Output of a DFT surrogate

[ML-HSE06, of the electrons alone, at long wavelengths] Tl2In12Bi6B2O31 (P2_1, no. 4): birefringence = 0.040
[ML-HSEsol, of the electrons alone, at long wavelengths] chalcopyrite BeGeAs2: birefringence = 0.046
[ML-HSE06] RbSnO (I4/mmm, no. 139): birefringence = 0.422
[ML-r2SCAN+U and HSE06] Ca2Mn2CoMoO10 (I4/mmm, no. 139): birefringence = 0.227
[ML-r2SCANh, of the electrons alone, at long wavelengths] BaZn2O3 (Cmc21): birefringence = 0.024
[ML-r2SCAN] Sc2(CN2)3 (R-3c, no. 167): birefringence = 0.649
[ML-r2SCAN] Ra2CaC6O6N6 (R-3, no. 148): birefringence = 0.282
[ML-r2SCAN and HSE06] Sr3LiGeOsO8 (P-1, no. 2): birefringence = 0.051
[ML-HSE06] NH4In(HAsO3)2 (P6_3mc, no. 186): birefringence = 0.045
[ML-r2SCAN and r2SCAN+rVV10] KDyS2 (R-3m): birefringence = 0.253
[ML-r2SCAN and r2SCAN+rVV10] Ba3Rb2Te4 (C2/m, no. 12): birefringence = 0.046
[ML-r2SCAN, of the electrons alone, at long wavelengths] ordered K2.25RbNa0.75WO5 (C2/m, no. 12): birefringence = 0.018
[ML-HSE06] Sr6Y2Ir4O15 (P2/c, no. 13): birefringence = 0.228
[ML-HSE06, on the structure from r2SCAN+U, of the electrons alone, at long wavelengths] K2Ti2Mn3TeS6O5 (P-1, no. 2): birefringence = 0.651
[ML-HSE06] RbPbF3 (Pm-3m, no. 221): birefringence = 0.000
[ML-r2SCAN and r2SCAN+rVV10] Ra2Sr2Bi2O (I4/mmm, no. 139): birefringence = 0.219
[ML-r2SCAN] RaGe(SO4)2 (C2/m, no. 12): birefringence = 0.056
[ML-r2SCAN+U and HSE06] PbFeP4O12 (C2/c, no. 15): birefringence = 0.025
[ML-r2SCAN, of the electrons alone, at long wavelengths] Hf3MoN6 (Pna2_1, no. 33): birefringence = 0.164
[ML-HSE06] Rb2CO3 (P2_1/c, no. 14): birefringence = 0.086
[ML-HSE06] SrCdOS (P63mc): birefringence = 0.122
[ML-HSE06] LiBe2GaTe4 (I-42m, no. 121): birefringence = 0.022
[ML-r2SCANh, of the electrons alone, at long wavelengths] Mg8Sc2Sn3B2O20 (Pmc2_1, no. 26): birefringence = 0.026
[ML-r2SCAN] SrAu2(SO4)4 (C2/m, no. 12): birefringence = 0.426
[ML-HSE06] CdCuAs2O7 (P2_1/c, no. 14): birefringence = 0.063
[ML-HSE06, of the electrons alone, at long wavelengths] Ca2SiS8O28 (P2_1/c, no. 14): birefringence = 0.015
[ML-r2SCAN] YNbO4 (P2/c): birefringence = 0.115
[ML-HSE06] Sm3AlO6 (R-3): birefringence = 0.024
[ML-r2SCAN+U and HSE06] RbNiCl3 (P63/mmc): birefringence = 0.080
[ML-HSE06] CaAl4O7 (Pmn2_1, no. 31): birefringence = 0.013
[ML-HSE06] Gd2AsO2 (P-1, no. 2): birefringence = 0.694
[ML-r2SCAN and HSE06] LiZn2GaO4 (I-42m): birefringence = 0.015